Estimated by a model fitted to DFT

compound; space group; case; functional; result
monoclinic HfO2; P2_1/c; copper–lithium defect pair (Cu_{i}–Li_{i}); estimated HSE06; pairing energy (positive means attraction) for Cu_{i} (q = +1) + Li_{i} (q = +1) -> (Cu_{i}–Li_{i}) (q = +2) 0.01 eV
3C-SiC; -; bismuth–carbon defect pair (Bi_{C}–C_{Si}); surrogate HSE06; pairing energy (positive means attraction) for neutral defects 2 eV